crystal & space group & theory & remark & result \\
\hline
Ba4Co3UO12 & P1 & ML-r²SCAN+U and PBEsol+U & - & electronic permittivity 6.67 \\
GaAs(100) contacted by YGa & - & ML-r²SCAN with HSE06 band edges & this method failed a lab check & electron barrier 0.36 eV \\